A fitted model's guesses for known or invented materials (not first-principles results).

amorphous Si42Ge8Te50 / ML-r2SCAN meta-GGA (remark: a learned potential made the glass) / dielectric constant κ (static): 12.9